Estimates, from a fitted model

# ML-estimated volume per atom [Å³]; ML-estimated thermal conductivity [W/(m K)]; ML-estimated formation enthalpy [eV per atom]
YRhGa<sub>3</sub> | 17.60 13.9 -0.76